Throughout this document, values are a machine-learned model's estimates of what the named functional would produce, not calculations or measurements. Some random noise has been added.

The interstitial-to-cluster binding energy for the Ta_i defect attached to a vacancy decorated with two Sb on adjacent substitutional sites in diamond cubic elemental silicon (remark: all defects neutral), according to estimated DFT-HSE06, is 2.3 eV.
Modelling a single Cl interstitial trapped by a vacancy whose nearest neighbours include two Be in diamond-cubic Ge with estimated DFT-HSE06, one finds that the sequential binding energy (energy with which the preformed neutral cluster holds one further neutral interstitial) is 4.13 eV.
This section concerns Cl on Se's site next to P on W's site in 2H-WSe2 (P63/mmc), whose association energy (neutral pair from neutral constituents, positive = bound) in estimated DFT-HSE06 is 2.5 eV.
Estimated DFT-r2SCAN predicts the best-site segregation energy for Al (fcc) on Ge(001) with a substitutional Al atom at the interface (remark: an idealized interface) to be -0.33 eV.
[estimated r²SCAN+rVV10] The relaxed separation work (lower of the values for leaving the impurity on the film or on the substrate) for Bi(0001) on TiSi2(010) (C49 structure) with 2.00 ML of Cl between them (remark: this method has passed no lab check, and failed one on pairs that react) is 0.7 J m-2.
In estimated DFT-HSE06, the E_b (neutral pair from neutral constituents, energy released on pairing) associated with a complex of a substitutional Pd dopant and vanadium in an interstitial position in Si is 2.3 eV.
For an extra Cr atom between lattice sites sitting between the Zr5Si3 film and the Si(111) surface (remark: an idealized interface), we find the estimated DFT-r2SCAN dopant segregation energy (best interface site relative to the semiconductor interior, negative if the interface is preferred) to be -3.3 eV.
With estimated DFT-HSE06, the binding energy of the complex for neutral defects (energy cost of separating the pair) for a defect pair of Pd on a lattice site and N on a lattice site in Si is 2.04 eV.
For one Cl atom in an interstitial position where Sb meets Si(001) (remark: an idealized interface), the best-site segregation energy expected from estimated DFT-r2SCAN is -4.6 eV.
Q: What is the estimated DFT-r2SCAN solute segregation energy (energy with the dopant at its preferred interface site less that with it in the semiconductor) for the Fe_i defect located at the Si(110)/Mg boundary (remark: an idealized interface)? A: -1.7 eV.
The entry for Ru-terminated RuSi(111) (caesium chloride type) covered first with an amount of Mg equivalent to 0.80 ML and then with Ag(001) (remark: this method has passed no lab check, and failed one on pairs that react) records the estimated r²SCAN+rVV10 interfacial work of separation as 2.2 J m-2.
Result for the vacancy-centred Bi2V cluster in α-Ge with Pd at an interstitial site attached, estimated DFT-HSE06 level, interstitial detachment energy (cost of moving the added interstitial far from the cluster, all species neutral): about 1.9 eV.
Based on estimated DFT-HSE06, the binding energy of the complex (neutral pair from neutral constituents, positive if bound) for a defect pair of an oxygen interstitial and a cobalt interstitial in Ge is estimated at 0.54 eV.
Based on estimated DFT-r2SCAN, the relaxed separation energy per unit area for ZrO2(-111) (baddeleyite structure) covered first with C at 5.6 atoms per nm² and then with Ag(001) (remark: not checked against measurements) is estimated at about 0.8 J m-2.
The estimated r²SCAN+rVV10 value of the work of adhesion (energy per area to part the interface into relaxed surfaces, leaving the impurity where the energy is lower) for the In(101)/B-terminated VB2(0001) (aluminium diboride type) junction incorporating F impurities at 8.6e14 cm⁻² (remark: this method has passed no lab check, and failed one on pairs that react) is about 1.5 J m-2.
Estimated DFT-r2SCAN puts the bulk-to-interface transfer energy (dopant energy at the best interface site minus that in the semiconductor) for the Hf2Ga3 (relaxed from COD 1522706)/Ge(111) heterointerface hosting a single Nb interstitial (remark: an idealized interface) at about -3.4 eV.
The estimated DFT-r2SCAN number for the work of separation after relaxation of an overlayer of CuZn(110) on Ni2Si(210) (Co2Si type) with 0.55 ML of N at the buried interface (remark: not checked against measurements) is 1.8 J m-2.
